Learned estimates of DFT results:

[ML-r2SCAN+rVV10] amorphous W67K26Nb7 oxide (remark: a learned potential made the glass): formation energy = -2.35 eV/atom
[ML-r2SCAN+rVV10] amorphous Al0.15As0.47Se0.38 (remark: a learned potential made the glass): formation energy = -0.26 eV/atom